Estimates from a network trained on simulations for materials that may not exist.

[ML-r2SCAN with HSE06 band edges] RhTe on AlN(10-10) (remark: this method failed a lab check): n-type barrier height = 3.13 eV
[ML-r2SCAN meta-GGA] Ba3V6Co2PdO21 [Cc]: G = 29.8 GPa
[an ML model of the study of adsorption in HSE06+D4 (starting from r2SCAN's structures)] Zr6Tl2Si18B3 [R3, No. 146], (21-31) slab: adsorption energy ΔE_O calculated with HSE06+D4 = -1.56 eV
[ML-r2SCAN meta-GGA] Cr3NiSb3 [Pnma], (111) surface: surface energy γ = 0.91 J m-2
[ML-r2SCAN meta-GGA] SrPdGa3 [I4mm, No. 107]: electron-phonon resistivity at 300 K = 17.5 micro-ohm cm
[ML-HSE06 hybrid DFT] C9H5ClN2OS [P-1, No. 2]: optical dielectric constant = 3.24
[ML-r2SCAN+rVV10 with HSE06 band edges] tetragonal YSi2(001)/trigonal SnS2(0001) Schottky contact, fit 2 (remark: this method failed a lab check): n-type barrier height = 0.42 eV
[ML-r2SCAN with HSE06's shift] amorphous (TiO2)0.65(WO3)0.23(SiO2)0.12 (remark: a learned potential made the glass; this method failed a lab check): predicted Tauc optical gap = 4.06 eV